Estimates for ideal, clean interfaces

| Compound | Functional | Work of separation [J/m^2] |
|---|---|---|
| Pt₂Si (101) with a Co₂FeAl (111) overlayer | ML-predicted r2SCAN+rVV10 | 4.27 |